Surrogate-model predictions

hexagonal niobium disilicide (10-10) on trigonal silica (10-11); ML-predicted r2SCAN+rVV10 (remark: this method failed a lab check: work of separation); work of separation 2.47 J/m²
tetragonal VNi3 (112) on tetragonal dinickel boride (101); ML-predicted r2SCAN+rVV10; work of separation 4.59 J/m²
orthorhombic iron diphosphide (010) on orthorhombic lead bromide (001); ML-predicted r2SCAN+rVV10; work of separation 0.33 J/m²
tetragonal copper dialuminide (211) on hexagonal titanium (0001); ML-predicted r2SCAN+rVV10; work of separation 3.8 J/m²
trigonal tin disulfide (0001) on hexagonal SrCuAs (0001); ML-predicted r2SCAN+rVV10; work of separation 1.03 J/m²
hexagonal cobalt (0001) on trigonal lanthanum oxide (01-11); ML-predicted r2SCAN+rVV10 (remark: this method failed a lab check: work of separation); work of separation 1.32 J/m²
tetragonal Pd4Se (100) on rhombohedral CaPdF6 (01-12); ML-predicted r2SCAN+rVV10 (remark: this method failed a lab check: work of separation); work of separation 1.19 J/m²
Fm-3m CoSi2(110) on P6/mmm Li3N(10-10); ML-predicted r2SCAN+rVV10 (remark: this method failed a lab check: work of separation); work of separation 1.48 J/m²
hexagonal yttrium diboride (11-20) on rhombohedral nickel subsulfide (10-11); ML-predicted r2SCAN+rVV10; work of separation 2.36 J/m²
orthorhombic Pd3Te2 (010) on tetragonal niobium arsenide (001); ML-predicted r2SCAN+rVV10; work of separation 3.34 J/m²
hexagonal niobium nitride (10-10) on orthorhombic rubidium trisulfide (010); ML-predicted r2SCAN+rVV10 (remark: this method failed a lab check: work of separation); work of separation 0.57 J/m²
titanium disilicide (010) [Cmcm] on rhombohedral Pt2Te3 (0001); ML-predicted r2SCAN+rVV10; work of separation 1.58 J/m²
orthorhombic dimolybdenum carbide (101) on cubic ruthenium aluminide (110); ML-predicted r2SCAN+rVV10; work of separation 4.34 J/m²
cubic LiZn (111) on cubic beryllium selenide (110); ML-predicted r2SCAN+rVV10 (remark: this method failed a lab check: work of separation); work of separation 0.65 J/m²
F-43m YNiSb(110) on I4/mmm Ba2PbO4(110); ML-predicted r2SCAN+rVV10; work of separation 2.34 J/m²
trigonal silicon ditelluride (0001) on cubic rhodium silicide (111); ML-predicted r2SCAN+rVV10; work of separation 2.07 J/m²